Within ML-r²SCAN, LaSi2In in Fm-3m is found to have a 650 nm reflectance of 61 %. NiPt2Ag in P4/mmm was studied in ML-r²SCAN, where its 650 nm reflectance equals 69 %.